Machine-learning estimates for possibly hypothetical materials

| Crystal | Symmetry | Case | Functional | Remark | Result |
|---|---|---|---|---|---|
| CdBeSe2 | Pna21 | interstitial Cd, in the growth that favours it most | ML-r2SCAN with HSE06 band edges | further charges may be stable | formation energy in the +2 charge state with the Fermi level at the valence band maximum -0.46 eV |
| V2S5 | Cm | - | ML-r2SCAN+rVV10 | - | mean atomic volume 19.2 Å^3/atom |
| ZnP2(001) with a Ca4Sb2O(001) overlayer | - | - | ML-r2SCAN+rVV10 with HSE06 band edges | - | conduction band offset ΔEc (positive if lower in ZnP2) 0.11 eV |
| K3InBr6 | P2_1/c | - | ML-r2SCAN+rVV10 | - | elastic stiffness constant C33 30 GPa |
| SrAuBO6 | P312 | - | ML-r2SCAN and HSE06 | - | thin-film piezo coefficient e31f (max.) 0.46 C m⁻² |
| Hf4Ir12RuPt | P-1 | - | ML-r2SCAN | - | Fermi-level spin polarization 2 % |
| Mg8Zn3SiO13 | Fmm2 | - | ML-HSE06 | - | electronic polarizability αe 26.1 Å³ per formula unit |
| ScPoBr | Pmmn | - | ML-r2SCAN shifted to the HSE06 gap + SOC | - | direct-transition absorption onset at α = 10 × 10⁴ cm⁻¹ 1.78 eV |